Crystal; Space group; Case; Method; Specific surface energy [J/m²]
Cs2CdCl4; P21/m; (001) surface; ML-r2SCAN+rVV10; 0.2
AuBiS (101) surface; Pnma, #62; -; ML-r2SCAN+rVV10; 0.4
Mn₃Pt (110) surface; Cmcm, #63; -; ML-r2SCAN meta-GGA; 1.7
V6Mo5Si; Immm; (001) surface; ML-r2SCAN meta-GGA; 2.8